Approximate values: calculated results with some random noise added.

We consider the In0.5Ga0.5As/InP(001) interface, for which the approximate DFT (r2SCAN) band offset VBM(In0.5Ga0.5As) − VBM(InP) is about 0.3 eV.
Density functional theory with approximate DFT (r2SCAN) puts the band offset VBM(InAs) − VBM(GaSb) for the InAs/GaSb(001) interface at about -0.53 eV.
Estimated band offset VBM(Ge) − VBM(Si0.25Ge0.75) for the interface of Ge on Si0.25Ge0.75(001) (remark: the alloy is an ordered stand-in) (approximate hybrid DFT (HSE06)): about 0.1 eV.
Approximate DFT (r2SCAN) puts the band offset VBM(Ge) − VBM(Si0.25Ge0.75) for the interface of Ge on Si0.25Ge0.75(001) (remark: the alloy is an ordered stand-in) at 0.0 eV.
Our approximate DFT (r2SCAN) estimate of the band offset VBM(Ge) − VBM(Si0.25Ge0.75) for the interface of Ge on Si0.25Ge0.75(001) (remark: the alloy is an ordered stand-in) is 0.03 eV.
